Output of a DFT surrogate for materials that may not exist:

Q: What does ML-RPBE give for a (110)-oriented surface of Fe₂MoV₃ (No. 123)?
A: The ΔE_OH* (RPBE) is -1.46 eV.

Q: What does ML-RPBE give for a (010)-oriented surface of Al₂Cu₄Sr₃ (No. 21)?
A: The RPBE-calculated carbon adsorption energy ΔE_C* is 2.67 eV.

Task: estimate the ML-RPBE result for the (10-13) surface of CaZn2HgAsP3 (P63/mmc).
Answer: RPBE-calculated sulfur adsorption energy ΔE_S* -0.53 eV

Task: estimate the ML-DFT (r2SCAN) result for the (201) surface of Ba2SrSn5Ru2 (P4/mbm).
Answer: r²SCAN adsorption energy of O -0.91 eV

Task: estimate the ML-DFT (r2SCAN) result for a (112)-oriented surface of Mo₄V₃Nb (No. 123).
Answer: r²SCAN adsorption energy of O -2.41 eV

Q: What does ML-RPBE give for a (0001)-oriented surface of Pd₂AsS₃ (No. 164)?
A: The RPBE-calculated hydrogen adsorption energy ΔE_H* is 0.01 eV.

Task: estimate the ML-RPBE result for a (001)-oriented surface of GaZn₂₃Ni₃₄NaSi₅ (No. 65).
Answer: RPBE-calculated oxygen adsorption energy ΔE_O* 0.06 eV

Q: What does ML-RPBE give for a (111)-oriented surface of Cr₂WV₂As₄ (No. 12)?
A: The RPBE-calculated oxygen adsorption energy ΔE_O* is -0.41 eV.

Q: What does ML-RPBE give for a (11-20)-oriented surface of La₂Sc₂CuSi₄Rh₃ (No. 156)?
A: The RPBE-calculated oxygen adsorption energy ΔE_O* is -2.04 eV.

Task: estimate the ML-RPBE result for a (11-20)-oriented surface of In₂Zn₄Al₂Sc₃Hf₄ (No. 189).
Answer: RPBE-calculated hydrogen adsorption energy ΔE_H* -0.92 eV

Task: estimate the ML-RPBE result for the (001) surface of LaPd8P2 (C2/m).
Answer: RPBE-calculated sulfur adsorption energy ΔE_S* -1.42 eV

Task: estimate the ML-DFT (r2SCAN) result for a (001)-oriented surface of NiCaGe (No. 129).
Answer: r²SCAN adsorption energy of H -0.07 eV